These calculated values have been blurred a little, so none is exact

Within approximate hybrid DFT (HSE06), the F–C complex (F_O–C_O) in polar orthorhombic hafnium(IV) oxide (Pca21) is found to have an association energy (positive if bound) for (C_O–F_O)•• formed from C_O• + F_O• of 0.21 eV.